At the ML-r2SCAN level, amorphous Si52Mg36Al12 oxide (remark: a learned potential made the glass) shows a formation energy per atom of -2.95 eV per atom.

At the ML-r2SCAN+D3 level, amorphous As41S59 (remark: a learned potential made the glass) shows a formation energy per atom of -0.06 eV per atom.

According to ML-r2SCAN+D3, As0.19Te0.19Se0.48S0.14 glass (remark: a learned potential made the glass) has a formation energy per atom of 0.03 eV per atom.

At the ML-r2SCAN+D3 level, amorphous As26Sb18S56 (remark: a learned potential made the glass) shows a formation energy per atom of -0.12 eV per atom.

At the ML-r2SCAN level, amorphous Si48Y45Ti7 oxide (remark: a learned potential made the glass) shows a formation energy per atom of -3.34 eV per atom.

According to ML-r2SCAN, amorphous Sb75La25 oxynitride with 10% N (remark: a learned potential made the glass) has a formation energy per atom of -2.01 eV per atom.

According to ML-r2SCAN, silicon titanium oxynitride glass (Ti/(Si+Ti) = 0.2, N/(N+O) = 0.18) (remark: a learned potential made the glass) has a formation energy per atom of -2.54 eV per atom.

At the ML-r2SCAN+D3 level, amorphous Ga21Se63Te16 (remark: a learned potential made the glass) shows a formation energy per atom of -0.24 eV per atom.

According to ML-r2SCAN, Al0.47Si0.35Ta0.18O1.86 glass (remark: a learned potential made the glass) has a formation energy per atom of -2.99 eV per atom.

According to ML-r2SCAN+D3, Ga0.06As0.03Te0.91 glass (remark: a learned potential made the glass) has a formation energy per atom of 0.07 eV per atom.

At the ML-r2SCAN+D3 level, amorphous Ge16Te69Se15 (remark: a learned potential made the glass) shows a formation energy per atom of 0.05 eV per atom.

According to ML-r2SCAN, La0.44Si0.36Al0.2O1.68 glass (remark: a learned potential made the glass) has a formation energy per atom of -3.36 eV per atom.

At the ML-r2SCAN level, amorphous Se90Sc10 oxynitride with 8% N (remark: a learned potential made the glass) shows a formation energy per atom of -1.57 eV per atom.

According to ML-r2SCAN+D3, Si0.17As0.3Sb0.16Se0.05S0.32 glass (remark: a learned potential made the glass) has a formation energy per atom of -0.22 eV per atom.

According to ML-r2SCAN, Al0.86Mg0.14O1.43 glass (remark: a learned potential made the glass) has a formation energy per atom of -3.08 eV per atom.

At the ML-r2SCAN level, silicon magnesium oxynitride glass (Mg/(Si+Mg) = 0.43, N/(N+O) = 0.4) (remark: a learned potential made the glass) shows a formation energy per atom of -2.14 eV per atom.

At the ML-r2SCAN level, amorphous Si81Sc13Ti6 oxynitride with 23% N (remark: a learned potential made the glass) shows a formation energy per atom of -2.52 eV per atom.

At the ML-r2SCAN level, amorphous Si65Al35 oxynitride with 30% N (remark: a learned potential made the glass) shows a formation energy per atom of -2.34 eV per atom.

At the ML-r2SCAN+D3 level, Si0.33Te0.28Se0.39 glass (remark: a learned potential made the glass) shows a formation energy per atom of -0.22 eV per atom.

According to ML-r2SCAN+D3, Si0.25As0.41Te0.08Se0.26 glass (remark: a learned potential made the glass) has a formation energy per atom of -0.07 eV per atom.

According to ML-r2SCAN, Si0.88Mg0.12O1.88 glass (remark: a learned potential made the glass) has a formation energy per atom of -2.91 eV per atom.

According to ML-r2SCAN, amorphous As57Y43 oxide (remark: a learned potential made the glass) has a formation energy per atom of -2.69 eV per atom.

According to ML-r2SCAN, amorphous Si46Ta34Y20 oxynitride with 9% N (remark: a learned potential made the glass) has a formation energy per atom of -2.91 eV per atom.

According to ML-r2SCAN+D3, As0.53Te0.36Se0.11 glass (remark: a learned potential made the glass) has a formation energy per atom of 0.11 eV per atom.

According to ML-r2SCAN, amorphous Al41Mg37Si15Ti7 oxide (remark: a learned potential made the glass) has a formation energy per atom of -3.02 eV per atom.

At the ML-r2SCAN level, amorphous Al73Y27 oxynitride with 40% N (remark: a learned potential made the glass) shows a formation energy per atom of -2.48 eV per atom.

According to ML-r2SCAN, silicon tantalum oxynitride glass (Ta/(Si+Ta) = 0.46, N/(N+O) = 0.36) (remark: a learned potential made the glass) has a formation energy per atom of -2.14 eV per atom.

At the ML-r2SCAN level, amorphous As51Ti49 oxynitride with 20% N (remark: a learned potential made the glass) shows a formation energy per atom of -2.03 eV per atom.

At the ML-r2SCAN level, Si0.85Y0.08Al0.07O1.93 glass (remark: a learned potential made the glass) shows a formation energy per atom of -2.99 eV per atom.

According to ML-r2SCAN+D3, Ge0.07Sb0.1Te0.83 glass (remark: a learned potential made the glass) has a formation energy per atom of 0.07 eV per atom.

According to ML-r2SCAN, amorphous La58As35Sr7 oxynitride with 30% N (remark: a learned potential made the glass) has a formation energy per atom of -2.47 eV per atom.

According to ML-r2SCAN+D3, Ge–Sb–Se–S glass (20 at.% Ge, 10 at.% Sb, 50 at.% Se and 20 at.% S) (remark: a learned potential made the glass) has a formation energy per atom of -0.17 eV per atom.